# Learned estimates of DFT results for possibly hypothetical materials

Crystal  Symmetry  Method  Absorptive part ε2 of the complex permittivity for 633 nm light
Nb3In2Ni8Ir4Rh  P1  ML-r2SCAN meta-GGA  33.4
Mg-Os-Co compound MgOs3Co4  Cmcm  ML-r2SCAN meta-GGA  35.4
yttrium plutonium phosphide Y3PuP8  R3m  ML-r2SCAN meta-GGA  11.3
Mg4Ge5Bi8  Pmm2  ML-r2SCAN+rVV10  28.8
ZrGaSi3Ni15Sn4  C2  ML-r2SCAN meta-GGA  19.5
La4GeAs2Se  P2/m  ML-r2SCAN+rVV10  7.2
La4Y8Sc3As3Se6  P63/mmc  ML-r2SCAN+rVV10  8.6
Ba5Pt2Ga5  C2/m  ML-r2SCAN meta-GGA  10.6
Sc3TeZn3  C2/m  ML-r2SCAN meta-GGA  12.3
Mg-Hf-Th compound Mg2HfTh9  P4/mmm  ML-r2SCAN meta-GGA  26.7
Ru-Fe compound Ru2Fe  Fd-3m  ML-r2SCAN meta-GGA  43.5
Ac3Sc3AsN2  C2/m  ML-r2SCAN+rVV10  10.8